Surrogate-model predictions

ML-estimated HSE06 gives a complex of B substituting for Si and a Ge atom occupying a C site in 4H-SiC (remark: shallow levels aren't counted) a +1/0 thermodynamic level below the CBM of 2.69 eV.
surrogate HSE06 gives P at an O site beside substitutional Ga on the In sublattice in bixbyite In2O3 (remark: shallow levels aren't counted) a transition level above valence band (+1/-1) of 2.28 eV.
estimated HSE06 gives the nearest-neighbour configuration of S on the O sublattice and interstitial Be in monoclinic ZrO2 (remark: shallow levels aren't counted) a ε(+8/+6) − E_V of 0.71 eV.
ML-estimated HSE06 predicts that Sn on Si's site next to interstitial Li in beta-Si3N4 [P63/m] has a binding energy (positive if they attract) (Sn_Si(-2) + Li_i(-1) → Sn_Si–Li_i(-3)) of 0.22 eV.
ML-estimated HSE06 predicts that a complex of magnesium substituting for hafnium and a vacant hafnium site in Hf0.5Zr0.5O2 in hafnia's polar orthorhombic form, with Hf and Zr in alternate (001) planes has a reaction energy gain for Mg_Hf(-1) + v_Hf(0) → Mg_Hf–v_Hf(-1) of 1.23 eV.
ML-estimated HSE06 predicts that a complex of a chlorine interstitial and a nickel atom at an interstitial site in diamond cubic Si [Fd-3m] (remark: shallow levels aren't counted) has a distance of the +1/0 level below the conduction band of 0.12 eV.
estimated HSE06 gives one In atom in place of a host Y atom adjacent to substitutional Al on the Y site in cubic Y2O3 [Ia-3] (remark: shallow levels aren't counted) a position of the +1/0 level above the VBM of 0.94 eV.
ML-HSE06 gives the O_i defect immediately neighbouring interstitial Li in beta-Ga2O3 [C2/m] a stabilization energy of the pair in Li_i(+1) + O_i(-2) → Li_i–O_i(-1) of 1.68 eV.